Surrogate-model predictions (not simulated directly):

R-3m RbSmS2(10-14) on I-42m Cu2CdGeSe4(001) | ML-r2SCAN+rVV10 with HSE06 band edges (remark: 4f levels left out) | conduction band discontinuity ΔEc (positive if higher in the film): 1.28 eV